Properties predicted by machine learning for materials that may not exist

| Crystal | Functional | Remark | Hole barrier from the first layer into the second [eV] |
|---|---|---|---|
| CdTe0.25S0.75–CdSe0.375S0.625 heterointerface grown on In0.25Al0.75Sb(001) | ML-HSE06+SOC | this method failed a lab check | 0.29 |